Estimated by a model fitted to DFT

Within estimated HSE06, a complex of an extra, interstitial Co atom and a Cu interstitial in monoclinic HfO2 (P21/c) is found to have a binding energy in the neutral charge state of 0.69 eV.
Within ML-estimated HSE06, an arsenic atom occupying an oxygen site next to magnesium in place of one aluminum atom in α-Al2O3 is found to have an energy released by the reaction As_O(+5) + Mg_Al(0) → As_O–Mg_Al(+5) of 2.6 eV.